Q: What does ML-r2SCAN+U and HSE06 give for Ba5Ca6Co5O16 [Pbcn]?
A: The electronic permittivity is 3.90.

Q: What does ML-DFT-HSE06 give for Y4FeCuSe2S6 [F-43m]?
A: The electronic permittivity is 6.59.

Task: estimate the ML-DFT-r2SCAN result for RbSr4InTeSe6S6 [P-1].
Answer: electronic permittivity by r2SCAN 5.92

Q: What does ML-PBEsol+U give for Y6Ti3Mo3WO27 [P21/m]?
A: The electronic permittivity is 4.86.

Q: What does ML-DFT-r2SCAN give for SrNb2O6 [Pnma]?
A: The electronic permittivity by r2SCAN is 4.74.

Task: estimate the ML-DFT-HSE06 result for Mg3FeGe2O8 [Pmc21].
Answer: electronic permittivity 3.14

Task: estimate the ML-DFT-r2SCAN result for NaBH4 [Fdd2].
Answer: electronic permittivity 2.35

Task: estimate the ML-DFT-r2SCAN result for Cs2SnSe3 [Cmcm].
Answer: electronic permittivity by r2SCAN 4.44